- Al8Zn3Ga3Si4Sn6 (space group P2): ML-r2SCAN shear modulus G 34 GPa
- intermetallic SrPd4In (space group F-43m, #216): ML-r2SCAN ΔE_f -0.5 eV per atom
- 3C-SiC(110)–PdCu interface: ML-r2SCAN with HSE06 band edges (remark: this method failed a lab check) Schottky barrier Φ_n 0.6 eV
- Mn1 Mo1 O8 P2 (space group P2_1/m, #11): ML-r2SCAN+U estimated E_g 1.4 eV
- amorphous silicon strontium oxynitride (Si0.69Sr0.31O0.845N0.563): ML-r2SCAN (remark: a learned potential made the glass) static dielectric constant ε_0 9
- amorphous Ti57Nb39Si4 oxide: ML-r2SCAN+rVV10 (remark: a learned potential made the glass) tensile modulus 95 GPa
- lead arsenide PbAs5 (space group Pbam, #55), carriers: electrons: ML-HSE06 with spin-orbit coupling where it matters, over all directions CBM effective mass 0.3 m0
- WSSe monolayer (Se side down)/PdBi2 interface: ML-r2SCAN+rVV10 unrelaxed work of separation W_sep 0.3 J/m²
- ordered Hg0.5Zn0.5Se (space group I-42d, #122), Se on the Hg site (SeHg): ML-r2SCAN with HSE06 band edges (remark: further charges may be stable) (+/0) thermodynamic transition level above the valence band edge 0.3 eV
- Ca2 Hf2 O4 Te1 (space group C2, #5): ML-r2SCAN estimated E_g 0.3 eV
- intermetallic Sc4IrZn2Al (space group R-3m, #166): ML-r2SCAN ΔE_f -0.6 eV per atom
- Al3Sc(111)/rutile-type TiO2(110): ML-r2SCAN+rVV10 with HSE06 band edges Schottky barrier Φ_n 0.3 eV
- Al1 Co1 O6 Te1 (space group C2/c, #15): ML-r2SCAN+U CBM effective mass 7 m0
- BAs(001)–LaPd3 interface: ML-r2SCAN interface energy E_int 0.1 J/m²
- YSc2Al9 (space group P4/mmm), neutral Y vacancy, Y-rich: ML-r2SCAN formation energy 2.6 eV
- Al3 Ge3 Ir5 Sr3 Y2 (space group P4/mmm, #123): ML-r2SCAN estimated E_g 0.0 eV
- Al16 C6 S7 Sn2 Te1 (space group P2_12_12, #18), temperature: 300: ML-r2SCAN average lattice thermal conductivity κ_L at room temperature without isotope scattering (Boltzmann transport equation, r2SCAN) 17 W/m-K
- SiGe(110)–PtGe2 interface: ML-r2SCAN interface energy E_int 0.7 J/m²
- orthorhombic MgSiN2(010) on top of tetragonal AlInAs2(100) [zincblende (110)]: ML-r2SCAN+rVV10 with HSE06 band edges valence band offset E_v(film) − E_v(substrate) -1.9 eV
- SnSe2 monolayer/Cu(110) interface: ML-r2SCAN+rVV10 with HSE06 band edges (remark: this method failed a lab check) Schottky barrier Φ_n 0.2 eV
- Ba3 Cs1 S6 Se4 Th1 V1 (space group P2_1/m, #11): ML-r2SCAN+rVV10 CBM effective mass 4 m0
- amorphous B68Ta32 oxide: ML-r2SCAN+rVV10 (remark: a learned potential made the glass) material density 4.3 g/cm3
- Ba4 F3 H3 I2 (space group P-1, #2): ML-r2SCAN CBM effective mass 1.1 m0
- Ca2SiO4 (C2S) (space group I4/mmm, #139), N-on-O substitution (NO): ML-r2SCAN with HSE06 band edges (remark: further charges may be stable) acceptor ionization energy (0/-) 2.2 eV
- calcium aluminum phosphide Ca3AlP3 (space group Pnma, #62), Zn-on-Al substitution (ZnAl): ML-r2SCAN with HSE06 band edges (remark: further charges may be stable) acceptor ionization energy (0/-) 0.1 eV
- junction between InxGa1−xAs (x = 0.375) and Si1−xSnx (x = 0.03125) grown on Si0.5Ge0.5(110): ML-HSE06 with spin–orbit coupling (remark: this method failed a lab check) conduction band offset E_c(second layer) − E_c(first layer) -0.1 eV
- intermetallic PdCd3 (space group Pm-3m, #221), (111) facet: ML-r2SCAN E_surf 0.7 J/m²
- intermetallic KTiCd5 (space group P2_1/m, #11), (113) facet: ML-RPBE RPBE-calculated oxygen adsorption energy ΔE_O* -1.6 eV
- Cs2 F12 Fe1 K3 Na1 Y1 (space group Fm-3m, #225), absolute temperature 300 K: ML-r2SCAN+U isotope-pure lattice thermal conductivity (LTC) 0.9 W/m-K
- Ce1 Hf1 N1 O2 (space group Pna2_1, #33), interstitial O (O_i): ML-HSE06 (remark: further charges may be stable) (+/0) thermodynamic transition level above the valence band edge 0.3 eV
- amorphous S0.35Sb0.28As0.24Si0.09Se0.04: ML-HSE06 (remark: a learned potential made the glass) estimated energy gap excluding band tails 1.9 eV
- GaAs0.875Sb0.125/Al0.625Ga0.375As0.5Sb0.5 on AlAs0.25Sb0.75(110): ML-HSE06 with spin–orbit coupling (remark: this method failed a lab check) conduction band offset E_c(second layer) − E_c(first layer) 1.0 eV